Machine-learning estimates, not calculations

Task: estimate the ML-estimated r²SCAN+rVV10 result for a SrGa4(112) (I4/mmm)/Pt(100) (Fm-3m) junction.
Answer: W_sep 3.88 J/m^2

Task: estimate the ML-estimated r²SCAN+rVV10 result for a LaTe(100) (Fm-3m)/ZrB12(100) (Fm-3m) junction.
Answer: W_sep 2 J/m^2

Q: What does ML-estimated r²SCAN+rVV10 give for a PdHg(111) (P4/mmm)/Co2FeAl(100) (Fm-3m) junction?
A: The W_sep is 3.25 J/m^2.

Q: What does ML-estimated r²SCAN+rVV10 give for P21 HfZrO4(10-2) [ferroelectric hafnia (210)] on Pnma NaMgF3(010)?
A: The W_sep is 1.36 J/m^2.